Estimates for ideal, clean interfaces

hexagonal Ta3AlC2(0001) deposited on monoclinic NbAs2(10-1) / ML-predicted r²SCAN+rVV10 / work of interfacial separation: 3.2 J m⁻²
Pd(001) on TiSi(110) (FeB structure) / ML-predicted r²SCAN+rVV10 (remark: this method has passed no lab check, and failed one on pairs that react) / work of separation (WoS): 4.1 J m⁻²